At the ML-HSE06 level, a (10-14) slab of La2TiNbO3N3 (space group R3, rhombohedral) (from the bulk band edges) shows a VBM depth below vacuum of 5.47 eV.
At the ML-r2SCAN level, amorphous Ti76Mg19V5 oxide (remark: a learned potential made the glass) shows a predicted E_g (with band tails) of 2.72 eV.
At the ML-r2SCAN level, Co8Ni23Sn (space group P4/mmm) shows a bulk resistivity at room temperature of 4.9 μΩ-cm.
At the ML-r2SCAN+rVV10 level, LuS2 (space group P-1, triclinic) shows a hole effective mass m_h* of 1.01 m_e.
According to ML-r2SCAN+rVV10 with HSE06 band edges, orthorhombic W2C(101) on cubic Na2S(111) (remark: this method failed a lab check) has an n-type Schottky barrier of 0.24 eV.
According to ML-r2SCAN, an YNi contact to In2AsP(110) has an interfacial energy per unit area (γ_int) of -1.62 J m⁻².
According to ML-r2SCAN, the (110) surface of Cd2Cr3IrSe8 (space group P4332) has a surface energy σ of 0.79 J m⁻².
At the ML-r2SCAN level, Cu3PdGe4 (space group R3) shows a formation energy from the elements of 0.05 eV per atom.
According to ML-r2SCAN, Hf4Ti8Si9B18Pt6 (space group Pmmm, orthorhombic) has a predicted band gap of 0.00 eV.
According to ML-HSE06, the antimony self-interstitial in GaSb (space group P42nm, tetragonal) (remark: further charges may be stable) has an ε(1+/0) − E_v of 0.28 eV.
According to ML-r2SCAN+rVV10, ScI2 (space group P63mc) has a Drude plasma frequency of 2.17 eV.
At the ML-r2SCAN+rVV10 level, I-42d CuAlS2(110) on P-43n Ag3PO4(110) (remark: this method failed a lab check) shows an ideal work of separation (W_sep) of 1.23 J m⁻².
According to ML-r2SCAN with HSE06 band edges, the vanadium self-interstitial in Mg2V4HgTe4O19 (space group R3, rhombohedral) (remark: further charges may be stable) has an ε(1+/0) − E_v of 2.15 eV.
According to ML-r2SCAN, BaCa2SnO (space group P1, triclinic) has a modulus of rigidity (G) of 28.0 GPa.
At the ML-r2SCAN+rVV10 level, P6/mmm YSi2(10-11) on Fm-3m Ag(100), fit 4 (remark: this method failed a lab check) shows an ideal work of separation (W_sep) of 1.79 J m⁻².
At the ML-r2SCAN with HSE06 band edges level, a Hf2Cu contact to Ge(111) (remark: this method failed a lab check) shows an n-type Schottky barrier of 0.47 eV.
According to ML-r2SCAN, CaAg on InP(001) has an interfacial energy per unit area (γ_int) of -1.11 J m⁻².
At the ML-r2SCAN level, the (001) surface of SmCuAl2 (space group I4/mmm) shows a surface energy σ of 1.31 J m⁻².
According to ML-r2SCAN+rVV10, C3H10NI (space group P21/m, monoclinic) has a predicted band gap of 5.05 eV.
At the ML-r2SCAN level, an amorphous SiO2/HfO2 stack with an oxide layer whose cations are 75% actinium and 25% calcium (remark: a learned potential made the glass; this method failed a lab check; the HfO2 is largely crystalline) shows a V_t shift of -0.688 V.
At the ML-r2SCAN+rVV10 level, Sr–In–O–N glass (39.5 at.% Sr, 15.4 at.% In, 10.4 at.% O and 34.8 at.% N) (remark: a learned potential made the glass) shows a Young modulus of 45.0 GPa.
At the ML-r2SCAN+rVV10 level, cubic FeCo(110) on a rhombohedral RbTbSe2(10-14) substrate (remark: this method failed a lab check) shows an ideal work of separation (W_sep) of 1.18 J m⁻².
At the ML-r2SCAN level, a (10-10) slab of Ta3Pt4 (space group P63/m, hexagonal) shows an E_ads(H) from r2SCAN of -1.12 eV.
At the ML-r2SCAN level, amorphous SiO2/HfO2 with an oxide layer of 75% Te and 25% Pm (remark: a learned potential made the glass; this method failed a lab check; the HfO2 is largely crystalline) shows a V_t shift of -0.712 V.
At the ML-r2SCAN+rVV10 level, tetragonal Ba3In2O6(001) on a monoclinic HfSe3(001) substrate (remark: this method failed a lab check) shows an ideal work of separation (W_sep) of 0.39 J m⁻².
At the ML-r2SCAN with HSE06 band edges level, a TaTe2 contact to diamond(111) (remark: this method failed a lab check) shows an n-type Schottky barrier of 3.83 eV.
According to ML-r2SCAN, Be12Hg3Ge2Te14 (space group P-1, triclinic) has an ion-clamped dielectric constant (r²SCAN) of 8.9.
At the ML-r2SCAN+rVV10 level, the (011) surface of SrMgTiSnN4 (space group C222) shows a VBM depth below vacuum of 4.13 eV.
According to ML-r2SCAN+rVV10, Ba2ZnMoO6 (space group R-3m, rhombohedral) has a predicted band gap of 2.45 eV.
At the ML model of the study of a defect (r2SCAN, against HSE06's band edges) level, a hydrogen interstitial defect in YZnAsS (space group P3m1, trigonal) (remark: further charges may be stable) shows a formation energy of the defect with the Fermi level at mid-gap, under growth conditions that favour it of 1.49 eV.
At the ML-r2SCAN+rVV10 level, a CuZn(110) contact to SnS monolayer shows an unrelaxed interfacial cleavage energy of 0.82 J m⁻².
According to ML-r2SCAN, Y3AlCo6Si13 (space group P-3m1) has a formation energy from the elements of -0.54 eV per atom.